# Values estimated by a neural network (not simulated directly)

the Cd(0001)/Sn-terminated 211 MAX-type Zr2SnC(0001) interface was studied in ML-r²SCAN+rVV10 (remark: this method failed a lab check), where its work of separation equals 1.36 J m⁻².